# ML estimates for possibly hypothetical materials (not calculations)

ThLiCsSe3 (space group Cmcm) was studied in ML-r²SCAN+rVV10, where its modulus of rigidity equals 16 GPa. Within ML-r²SCAN+U, TiCrLaCaO6 (space group Pc) (remark: without LO-TO splitting) is found to have a top zone-centre optical mode of 769 1/cm.